Estimated by a model fitted to DFT

Crystal, Space group, Case, Functional, Binding energy (positive if bound) for Ag_Hf²⁻ + Ti_Hf⁰ -> (Ag_Hf–Ti_Hf)²⁻ [eV]
HfO2, Pca21, Ag on Hf's site next to Ti on Hf's site, ML-HSE06, 0.38